Approximate values from a learned model for possibly hypothetical materials.

orthorhombic Ca₂Cd₃O₅ (space group Cmmm) by ML-r²SCAN shifted to the HSE06 gap → limiting efficiency of a 0.5-micrometre-thick solar cell based on the direct absorption spectrum 3.9 %
monoclinic Ba₂Mn(AsO₄)₂ (space group P2₁/c) by ML-r²SCAN+U shifted to the HSE06 gap → limiting efficiency of a 0.5-micrometre-thick solar cell based on the direct absorption spectrum 0.1 %
orthorhombic CdTeO₂F₂ (space group Cmcm) by ML-r²SCAN shifted to the HSE06 gap → limiting efficiency of a 0.5-micrometre-thick solar cell based on the direct absorption spectrum 0.0 %
trigonal Dy₄Se₃SBr₄ (space group P312) by ML-r²SCAN+rVV10 shifted to the HSE06 gap → limiting efficiency of a 0.5-micrometre-thick solar cell based on the direct absorption spectrum 0.9 %
monoclinic Cu₁₂H₁₁Cl₃N₃Ir (space group Pm) by ML-r²SCAN+rVV10 shifted to the HSE06 gap → limiting efficiency of a 0.5-micrometre-thick solar cell based on the direct absorption spectrum 17.2 %
CdFeSi2O6 (space group P-1) by ML-r²SCAN+U shifted to the HSE06 gap → limiting efficiency of a 0.5-micrometre-thick solar cell based on the direct absorption spectrum 0.8 %
rhombohedral Th₂TiPtO₈ (space group R3̄m) by ML-r²SCAN+U shifted to the HSE06 gap → limiting efficiency of a 0.5-micrometre-thick solar cell based on the direct absorption spectrum 0.7 %
Li2CuO2 (space group Immm) by ML-r²SCAN+U shifted to the HSE06 gap → limiting efficiency of a 0.5-micrometre-thick solar cell based on the direct absorption spectrum 0.2 %